The numbers that follow are not calculations or measurements: all are machine-learned estimates of what the specified method would give. Some random noise has been added.

The estimated hybrid DFT (HSE06) data give the binding energy (positive if they attract) (between neutral defects) for the H(Si)–Re(Si) complex in diamond cubic silicon (Fd-3m) as 2.6 eV.
The solute segregation energy (energy with the dopant at its preferred interface site less that with it in the semiconductor) obtained with estimated DFT (r2SCAN) for the vanadium digermanide/germanium(110) heterointerface hosting one tantalum atom in an interstitial position (remark: an idealized interface) is -3.20 eV.
Based on estimated hybrid DFT (HSE06), the E$_{bind}$ (neutral defects, energy cost of separating the pair) for a nearest-neighbor N$_\text{O}$–Mn$_\text{Si}$ pair in zircon-type HfSiO$_4$ is estimated at 1.94 eV.
The predicted binding energy (positive if they attract) (between neutral defects) for $\mathrm{Se_{O}}$–$\mathrm{B_{i}}$ in cassiterite (tin dioxide), using estimated hybrid DFT (HSE06), is -0.23 eV.
According to estimated DFT (r2SCAN), the interfacial segregation energy (energy at the preferred interface site, taking the semiconductor interior as zero) for an interface between indium and germanium(111) containing one sulfur atom in an interstitial position (remark: an idealized interface) equals -2.6 eV.
As for an extra molybdenum atom between lattice sites at the interface of germanium(110) with an overlayer of calcium monosilicide (remark: an idealized interface), the dopant segregation energy (positive if the dopant prefers the semiconductor interior to every interface site) with estimated DFT (r2SCAN) comes out at -1.1 eV.
The binding energy of the complex for neutral defects (positive = bound) that estimated hybrid DFT (HSE06) assigns to the Zr_i-Al_i associate in wurtzite GaN is about 0.4 eV.
What does estimated r²SCAN+rVV10 give for the work of separation (relaxed, with the impurity staying on whichever surface gives the lower energy) of platinum(001) on lithium chloride (001) with carbon at a coverage of 0.92 ML between them (remark: this method failed a lab check: a work of adhesion's change between two substrates)? about 0.45 J/m2.
